{"compound": "amorphous SiO2 with an Ir3Sr overlayer", "method": "ML-r2SCAN", "remark": "a learned potential made the glass; this method failed a lab check", "eWF [eV]": 3.1}
{"compound": "CrTiRb2AsO6", "space_group": "P1", "system": "temperature: 300 K", "method": "ML-r²SCAN+rVV10", "κ_L (isotopically pure) [W/(m K)]": 1.8}
{"compound": "CoSi2(111)/SnO monolayer junction", "method": "ML-r²SCAN+rVV10", "energy per unit area to separate the interface into unrelaxed slabs [J/m2]": 1.2}
{"compound": "InAl4Sb5", "space_group": "Imm2", "system": "Sb on In's site", "method": "ML-r²SCAN+rVV10 with HSE06 band edges", "remark": "further charges may be stable", "(+/0) thermodynamic transition level above the valence band edge [eV]": 0.7}
{"compound": "Ag4Mn3O8", "space_group": "R32", "method": "ML-r²SCAN+U", "electron effective mass m* [m₀]": 1.3}
{"compound": "Tl3Er3Sm2Te3Se6", "space_group": "C2/m", "method": "ML-HSE06", "high-frequency dielectric constant": 7.5}
{"compound": "Sn(100)/ZrO2(111) (baddeleyite structure)", "method": "ML-r²SCAN+rVV10", "remark": "this method failed a lab check", "interfacial cleavage energy [J/m2]": 0.5}
{"compound": "LaPb4KSe6", "space_group": "I4_1/amd", "method": "ML-HSE06", "predicted band-gap energy [eV]": 1.4}
{"compound": "antifluorite Na2O(111)/hexagonal MoTe2(0001), lattice match 2", "method": "ML-r²SCAN+rVV10 with HSE06 band edges", "valence band offset ΔE_v (positive if lower in the substrate) [eV]": 0.0}
{"compound": "junction between GaSb0.6875As0.3125 and In0.5625Ga0.4375As0.5625P0.4375 (substrate: InP(001))", "method": "ML-HSE06 + SOC", "remark": "this method failed a lab check", "valence band offset ΔE_v (positive if lower in the second layer) [eV]": 0.7}
{"compound": "AgB5Se8", "space_group": "P-42m", "method": "ML-r²SCAN+rVV10", "hole effective mass [m₀]": 0.9}
{"compound": "tetragonal Ga2AsP(001) [zincblende (100)] with a hexagonal TaSi2(10-10) overlayer", "method": "ML-r²SCAN+rVV10", "remark": "this method failed a lab check", "work of separation (WoS) [J/m2]": 2.1}
{"compound": "Al(111)/GeO2(110) (rutile structure)", "method": "ML-r²SCAN+rVV10 with HSE06 band edges", "E_c − E_F at the interface [eV]": 0.4}
{"compound": "VCsLi2Te4", "space_group": "I-42m", "method": "ML-HSE06", "predicted band-gap energy [eV]": 1.2}
{"compound": "Ge4P3", "space_group": "P2/m", "method": "ML-r2SCAN", "remark": "without LO-TO splitting", "ω_max(Γ) [cm-1]": 359}
{"compound": "InP/AlAs0.625P0.375 on Al0.5Ga0.5P(001)", "method": "ML-HSE06 + SOC", "remark": "this method failed a lab check", "conduction band offset ΔE_c (positive if lower in the first layer) [eV]": 0.0}